Q: What does ML-r²SCAN give for lanthanum heptatantalate (P-6c2, hexagonal)?
A: The average sound velocity is 2.67 km/s.